We used a machine-learned model to estimate what the named method would give for every value below; these are not calculations or measurements. Some random noise has been added.

The ML-hybrid DFT (HSE06) value of the pairing energy (energy released on pairing) for neutral pair from neutral constituents for the Ti-Se pair (Ti_i–Se_S) in 2H-molybdenum disulphide (P6_3/mmc, No. 194) is 0.4 eV.
For a system consisting of the rhodium(111)/corundum-type indium oxide (0001) boundary decorated with 14.0 atoms of Si per square nanometre (remark: not checked against measurements), the ML-DFT (r2SCAN) work of separation (relaxed, with the impurity staying on whichever surface gives the lower energy) is 1.38 J m-2.
ML-r2SCAN+rVV10 | ditantalum boride (101) coated with silver(001), with 9.2e14 O atoms per square centimetre at the boundary (remark: this method has passed no lab check, and failed one on pairs that react) | interfacial work of separation (both surfaces relaxed, impurity retained by the one that binds it more strongly) | about 1.02 J m-2
Within the ML-hybrid DFT (HSE06) approximation, the sequential binding energy (energy with which the preformed neutral cluster holds one further neutral interstitial) for a single W interstitial trapped by a complex of one vacancy and two Zn on adjoining lattice sites in diamond-cubic germanium takes the value 2.2 eV.
When β-silicon nitride-type silicon nitride (0001) coated with rhenium(0001), with 12.0 atoms/nm² of B at the boundary (remark: not checked against measurements) is treated with ML-DFT (r2SCAN), the relaxed interfacial work of separation is about 3.4 J m-2.
Our ML-hybrid DFT (HSE06) estimate of the binding energy (positive if they attract) (between neutral defects) for a substitutional copper dopant next to a substitutional silicon dopant (Cu(Ge)–Si(Ge)) in Ge is 0.0 eV.
With ML-DFT (r2SCAN), the bulk-to-interface transfer energy (dopant energy at the best interface site minus that in the semiconductor) for the Sn_Si substitutional defect sitting between the PtSn4 film and the SiGe(110) surface (remark: an idealized interface) is -0.7 eV.
The pairing energy (neutral pair from neutral constituents, energy released on pairing) that ML-hybrid DFT (HSE06) assigns to a Zr interstitial paired with a W interstitial in cubic boron arsenide is about 1.8 eV.
The short answer is that the ML-DFT (r2SCAN) relaxed separation work (lower of the values for leaving the impurity on the film or on the substrate) for the interface between silver(111) and C49-type titanium disilicide (111) containing O at 1/3 monolayer coverage (remark: not checked against measurements) is 1.08 J m-2.
At the ML-DFT (r2SCAN) level, the work of separation (relaxed, with the impurity staying on whichever surface gives the lower energy) for the cobalt(0001)-on-corundum-type indium oxide (11-20) interface carrying 4.4e14 atoms/cm² of O (remark: not checked against measurements) is about 1.13 J m-2.
Result for the potassium(110)/gallium nitride (10-10) boundary decorated with P at a coverage of 2.42 ML (remark: this method failed its lab check), ML-r2SCAN+rVV10 level, impurity-modified work of separation: about 1.08 J m-2.
Based on ML-hybrid DFT (HSE06), the binding energy (positive if they attract) (between neutral defects) for the complex formed by a Mo interstitial defect and a W interstitial defect in diamond cubic Si is estimated at 0.9 eV.
The ML-DFT (r2SCAN) segregation energy (energy change on moving the dopant from inside the semiconductor to its most stable interface site) for Be occupying one Si site at the interface between NbAu2 (relaxed from COD 1510446) and silicon(100) (remark: an idealized interface) is about -1.9 eV.
The ML-DFT (r2SCAN) value of the energy of segregation (dopant at the optimal interface site minus dopant in the semiconductor) for the S interstitial at an interface site in the LaPd3/silicon(100) stack (remark: an idealized interface) is -2.73 eV.
With ML-DFT (r2SCAN), the interface segregation energy for interstitial Ag at the plane of contact between Ba0.8La0.2O1.1 and silicon(100) (remark: an idealized interface; a learned potential made the glass) is about -1.2 eV.
